Calculated results with some random noise added

| crystal | system | functional | remark | result |
|---|---|---|---|---|
| bixbyite Sc2O3 | complex of Si at a Sc site and the Sc vacancy | approximate HSE06 | the host may rearrange around Si_Sc–v_Sc(+3); the host may rearrange around Si_Sc–v_Sc(+2) | E(+3/+2) − E_VBM 0.68 eV |
| Hf0.5Zr0.5O2 in hafnia's polar orthorhombic form, with Hf and Zr in alternate (001) planes | +1 state of the Br interstitial | approximate HSE06 | - | activation energy for migration (along [0 0 1]) 1.54 eV |
| corundum (Al2O3) | empty O lattice site with one Y atom in place of a host Al atom as its nearest neighbour | approximate HSE06 | - | complex binding energy, Y_Al(0) + v_O(-2) → Y_Al–v_O(-2) 1.94 eV |
| C | Ca_int in charge state +2, diamond-cubic, unpaired electrons: 2 | approximate r2SCAN | In r2SCAN a form with the displaced host atom further from the guest, or the host further rearranged, lies up to 0.6 eV below the lowest compact form; If the spin changes on the way, to 0 unpaired electrons, the barrier in r2SCAN could be as low as 2.29 eV, or lower if opposite spins part; If the spin changes on the way, to 0 unpaired electrons, the barrier in HSE06 could be as low as 2.50 eV, or lower if opposite spins part | long-range migration barrier (in all three dimensions) 2.83 eV |